Predictions of a model fitted to DFT for known or invented materials.

- Ba3PtCu2Si4 (space group P-4m2): ML-r2SCAN interband part of Im ε(ω) at a photon energy of 1.25 eV 17
- orthorhombic ThS2(100)/cubic InSb(110) heterojunction: ML-r2SCAN+rVV10 with HSE06 band edges conduction band offset E_c(ThS2) − E_c(InSb) 0.0 eV
- Ag6Cu18CoY2La2 (space group R3m): ML-r2SCAN elastic stiffness constant C33 170 GPa
- V4SnS8 (space group F-43m), F_S defect: ML-HSE06 (remark: further charges may be stable) transition level ε(+/0) measured down from the CBM 0.2 eV